formula  symmetry  system  method  remark  result
junction between BiGaO$_{3}$ and AgTaO$_{3}$ grown on SrTiO$_{3}$(001)  -  -  an ML model of a dielectric-dependent hybrid + spin-orbit coupling  this method failed a lab check  valence band lineup (first layer measured from the second layer) 0.25 eV
rhombohedral RbY$_{2}$InSe$_{4}$ (rubidium yttrium indium selenide)  R$\bar{3}$m, rhombohedral  yttrium-site vacancy  ML-HSE06  further charges may be stable  E(−/0) - E$_{VBM}$ 0.09 eV
TaC(100)/1L PdSe$_{2}$  -  -  ML-r2SCAN+rVV10  -  W$_{ad}$ (unrelaxed) 1.49 J/m2
triclinic BaLaF$_{6}$ (barium lanthanum fluoride)  P$\bar{1}$, triclinic  -  ML-HSE06  -  electronic contribution to the dielectric constant 2.76
amorphous Zn-Ga-Te-Sn-O (cation ratio Zn:Ga:Te:Sn = 39:23:20:18)  -  -  ML-r2SCAN+rVV10  a learned potential made the glass  density (d) 5.70 g/cm3
orthorhombic intermetallic TiNbIrPt  Pmmm, orthorhombic  (122) facet  ML-r2SCAN  -  oxygen adsorption energy calculated with the r²SCAN functional -2.39 eV
hexagonal Li$_{2}$TaNbO$_{4}$ (lithium tantalum niobium oxide)  P$\bar{6}$m2, hexagonal  at T = 300 K  ML-r2SCAN  -  k$_{L}$ (no isotope scattering) 19.9 W/(m·K)
amorphous Al-P-Si-O (cation ratio Al:P:Si = 66:24:10)  -  -  ML-r2SCAN  a learned potential made the glass  low-frequency dielectric constant 6.17